Estimated by a model fitted to DFT

When the Pa3̄ ruthenium disulfide (100)/Fm3̄m barium oxide (100) interface is calculated with ML-r2SCAN+rVV10, the work of separation W_sep is 0.66 J m⁻². We ran ML-r2SCAN+rVV10 on CuAu(101) deposited on Ca-terminated calcium titanate (010) (orthorhombic perovskite type) (remark: this method failed a lab check: a work of adhesion's change between two substrates) and found that its work of separation W_sep is 0.91 J m⁻². We ran ML-r2SCAN+rVV10 on the P4/mmm potassium tetrachloropalladate(II) (001)/P2/c scandium niobate (010) interface and found that its work of separation W_sep is 0.24 J m⁻². When Pm-3m MgAg(110) on Fd-3m SrPd2(111) is calculated with ML-r2SCAN+rVV10, the work of separation W_sep is 1.85 J m⁻². We ran ML-r2SCAN+rVV10 on calcium(111) deposited on niobium nitride (110) (rock salt type) (remark: this method has passed no lab check, and failed one on pairs that react) and found that its work of separation W_sep is 2.93 J m⁻². When the P6₃/mmc nickel antimonide (101̄0)/P6₃/mmc niobium diselenide (0001) interface is calculated with ML-r2SCAN+rVV10, the work of separation W_sep is 0.52 J m⁻². When the Fm3̄m copper(111)/Pnma tin monosulfide (100) interface is calculated with ML-r2SCAN+rVV10 (remark: this method failed a lab check: work of separation), the work of separation W_sep is 1.19 J m⁻². When the I4/mmm NbGa₃(101)/Pnma palladium monosilicide (011) interface is calculated with ML-r2SCAN+rVV10, the work of separation W_sep is 2.48 J m⁻².